Estimates from a network trained on simulations for real and hypothetical materials (not simulated directly):

Calculations on glassy Ge35Se4Si10Te51 with ML-r2SCAN meta-GGA (remark: a learned potential made the glass) yield a static dielectric constant of 22. Calculations on AgAuP3 (C2/m) with ML-r2SCAN meta-GGA yield a mean electron mass of 0.24 m_e. Calculations on PbZn(BO3)2 (P21/c) with ML-HSE06 hybrid DFT yield an estimated band gap of 2.6 eV. With ML-r2SCAN meta-GGA, we obtain for amorphous C63B37 at 3.013 g/cm³ (remark: a learned potential made the glass) a static dielectric constant of 15. With ML-r2SCAN meta-GGA, we obtain for Rb2HfGa6Ru3O24 (P-1) a mean lattice thermal conductivity with one isotope of each element at 300 K by the Boltzmann equation in r2SCAN of 2.1 W/(m K). With ML-r2SCAN+rVV10 with HSE06 band edges, we obtain for N on the Te site in Cu2CdGeTeSe3 (Cm) (remark: further charges may be stable) a transition level above valence band (0/-1) of 0.0 eV. Calculations on a (100) slab of Al3AsP2 (Imm2) with ML-r2SCAN meta-GGA yield an ionization energy of 5.9 eV. With ML-r2SCAN meta-GGA, we obtain for BP3O9 (Cc) an electronic permittivity of 2.5. Calculations on a (103) slab of HfV2C2 (Immm) with ML-DFT (PBEsol) yield a work function of 4.1 eV. With ML-r2SCANh, we obtain for Ba4Mo3S7 (Fm-3m) a static permittivity of 12. Calculations on amorphous Al78Ba11Ti9Ni2 oxide with ML-r2SCAN meta-GGA (remark: a learned potential made the glass) yield a static dielectric constant of 10. Calculations on the In0.5625Ga0.4375P0.25Sb0.75/In0.5Al0.5As0.5Sb0.5 heterojunction grown on GaSb(001) with ML-HSE06 with spin–orbit coupling (remark: this method failed a lab check) yield a hole barrier from the first layer into the second of 0.4 eV.